{"compound": "Co2InPtSrTh2", "space_group": "P2, monoclinic", "method": "ML-DFT (r2SCAN)", "phonon-limited resistivity at 300 K [μΩ cm]": 71}
{"compound": "InPt2Y2", "space_group": "P4/mbm, tetragonal", "method": "ML-DFT (r2SCAN)", "phonon-limited resistivity at 300 K [μΩ cm]": 35.0}
{"compound": "HgLaPd", "space_group": "P-62m, hexagonal", "method": "ML-PBEsol+SOC", "phonon-limited resistivity at 300 K [μΩ cm]": 68}
{"compound": "BiCuHf", "space_group": "F-43m, cubic", "method": "ML-PBEsol+SOC", "phonon-limited resistivity at 300 K [μΩ cm]": 59}